crystal & theory & remark & ideal work of separation [J m-2] \\
\hline
CuAu(101)/Na2O(111) (antifluorite type) interface & ML-r²SCAN+rVV10 & this method failed a lab check & 0.6 \\
TiAl(101)/In2O3(110) (bixbyite structure) interface & ML-r²SCAN+rVV10 & this method failed a lab check & 2.8 \\
Re(0001)/Ti2N(111) (anti-rutile type) interface & ML-r²SCAN+rVV10 & this method failed a lab check & 3.9 \\
Rh(111)/BaO(001) (rock salt type) interface & ML-r²SCAN+rVV10 & this method failed a lab check & 1.1 \\
Bi(0001)/BN(0001) (layered boron nitride structure) interface & ML-r²SCAN+rVV10 & this method failed a lab check & 0.3 \\
Al(001)/V-terminated V2AlC(0001) (211 MAX type) interface & ML-r²SCAN+rVV10 & this method failed a lab check & 4.2 \\
TiAl(101)/MoB2(01−12) (rhombohedral MoB2 type) interface & ML-r²SCAN+rVV10 & this method failed a lab check & 4.0 \\
CuZn(110) on ZrO2(001) (baddeleyite structure) & ML-r²SCAN+rVV10 & this method failed a lab check & 1.0 \\
Mo(110)/ZrN(110) (rock salt type) interface & ML-r²SCAN+rVV10 & this method failed a lab check & 3.9 \\
Os(0001) on BaF2(111) (fluorite structure) & ML-r²SCAN+rVV10 & this method failed a lab check & 0.6 \\
Cu(111)/BaO(001) (rock salt type) interface & ML-r²SCAN+rVV10 & this method failed a lab check & 0.8 \\
CuAu(101)/LaInO3(001) (orthorhombic perovskite type) interface & ML-r²SCAN+rVV10 & this method failed a lab check & 1.2 \\